Machine-learning estimates, not calculations

With ML-predicted HSE06, we obtain for Sc substituting for Si beside Sb in place of one Si atom in 4H-SiC in P63mc a pair binding energy at total charge +1 of 0.03 eV.

With estimated HSE06, we obtain for the Lu-on-Hf substitution paired with one Se atom in place of a host O atom at nearest-neighbour distance in monoclinic HfO2 a binding energy (positive if they attract) (Lu_Hf(-1) + Se_O(+8) → Lu_Hf–Se_O(+7)) of 1.89 eV.